| Crystal | Space group | System | Functional | Remark | Result |
|---|---|---|---|---|---|
| bilayer La$_{2}$TeI$_{2}$ | - | - | ML-r2SCAN+rVV10 | this method failed a lab check | energy per unit area required to separate the layers 0.206 J/m^2 |
| Co$_{17}$N$_{18}$H$_{3}$ | R3m | - | ML-r2SCAN | - | shear modulus μ 86 GPa |
| Ni$_{5}$PdSb$_{2}$ | I$\bar{4}$m2 | one palladium and one antimony atom with their lattice sites swapped, charge: 0 | ML-r2SCAN | - | swap energy ΔE$_{swap}$ for two nearby atoms 1.10 eV |
| Mg$_{3}$Ti$_{4}$Al$_{13}$ | P4/nbm | - | ML-r2SCAN | - | estimated E$_{gap}$ 0.00 eV |
| Pm-3m YAg(110) on P2/c ScTaO4(010) | - | - | ML-r2SCAN+rVV10 with HSE06 band edges | this method failed a lab check | barrier height Φ$_{Bn}$ 0.91 eV |
| InGaSb (In fraction 0.4375)/InAsP (P fraction 0.5625), pseudomorphic on In$_{0.125}$Al$_{0.875}$Sb(001) | - | - | ML-HSE06 + SOC | this method failed a lab check | conduction-band edge of the second layer above that of the first layer -0.47 eV |
| BCAO | P$\bar{3}$ | - | ML-r2SCAN+rVV10 and HSE06 | - | static dielectric constant 8.2 |
| GaP/CdMgS (Cd fraction 0.125), pseudomorphic on GaAs(001) | - | - | ML-HSE06 + SOC | this method failed a lab check | conduction-band edge of the second layer above that of the first layer 0.29 eV |
| TiO$_{2}$–ZrO$_{2}$ glass (57 mol% TiO$_{2}$, 43 mol% ZrO$_{2}$) | - | - | ML-r2SCAN+rVV10 | a learned potential made the glass | ΔE$_{form}$ -3.47 eV per atom |
| Ti3Sb3H2O9F | P-1 | - | ML-r2SCAN+rVV10 | - | electron effective mass m* 2.9 mₑ |
| P2/c InNbO$_{4}$(110) covered by P3$_{1}$21 Te(10$\bar{1}$0), fit 2 | - | - | ML-r2SCAN+rVV10 | this method failed a lab check | work per unit area to separate the interface into two free surfaces 0.36 J/m^2 |
| LaB$_{6}$ contact to InAlAs$_{2}$(001) | - | - | ML-r2SCAN with HSE06 band edges | this method failed a lab check | barrier height Φ$_{Bn}$ 0.41 eV |